Every entry in this file is a machine-learned estimate of what the listed functional would return, not a calculated or measured result. Some random noise has been added.

The value we adopt for the ML-estimated DFT-r2SCAN relaxed work of separation of Zn(0001) on Ga₂O₃(100) (β-gallia structure) with an amount of Ti equivalent to 1/2 ML between them (remark: not checked against measurements) is 1.79 J/m^2.
What does ML-estimated DFT-r2SCAN give for the relaxed work of separation (cost per unit area of detaching the film, with the impurity on the more favourable face) of a layer of Pt(111) on a substrate of RuO₂(110) (rutile type) with 6.4e14 Cr atoms per square centimetre sandwiched between them (remark: not checked against measurements)? about 1.73 J/m^2.
According to ML-estimated DFT-r2SCAN, the relaxed interfacial work of separation for a film of Al(001) on TaSi₂(112̄1) (C40 type) with a sheet density of 6.1e14 Si atoms per cm² at the interface (remark: not checked against measurements) equals 1.4 J/m^2.
If ML-estimated r²SCAN+rVV10 is used for Ir(111) bonded to GaN(101̄0) (wurtzite type) with P impurities at 1.4e15 cm⁻² in between (remark: this method failed its lab check), the resulting work of separation is 1.3 J/m^2.
The relaxed work of separation (impurity left on the energetically preferred surface) obtained with ML-estimated DFT-r2SCAN for the Ta(110)/ZrO2-ended BaZrO₃(001) (cubic perovskite type) interface after the addition of C at 2.8 atoms per nm² (remark: not checked against measurements) is about 1.5 J/m^2.
